Values estimated by a neural network for materials that may not exist (not simulated directly)

When Hg0.1875Mg0.8125Se0.1875Te0.8125/MgTe on GaSb(001) is calculated with ML-HSE06 with spin–orbit coupling (remark: this method failed a lab check), the hole barrier from the first layer into the second is 0.2 eV.
We ran an ML model of a dielectric-dependent hybrid with spin–orbit coupling on the interface of LaScO₃ with NaNbO₃, pseudomorphic on LaScO₃(001) (remark: this method failed a lab check) and found that its hole barrier from the first layer into the second is -0.3 eV.
When BaHfBr₆ in R3̄m is calculated with ML-DFT-r2SCAN, the estimated band gap is 3.1 eV.
We ran ML-GW (G0W0 from r²SCAN) on BiVSiO₆ in P2₁/c and found that its estimated band gap is 4.3 eV.
We ran ML-DFT-r2SCAN on Zr₃Fe₃Cu₂Sn in R3m and found that its bulk modulus is 126 GPa.
When YTaO₄(010) (M′-fergusonite structure) covered by TiAl(101) is calculated with ML-r²SCAN+rVV10 with HSE06 band edges, the electron barrier is 1.0 eV.
When BaVBi₂NO₉ in P1̄ is calculated with ML-DFT-r2SCAN, the mean linear thermal expansion at 300 K is 15 ppm/K.
When Ti₂CoO₄ in Fdd2 is calculated with ML-r²SCAN+U, the electron effective mass is 2.3 m_e.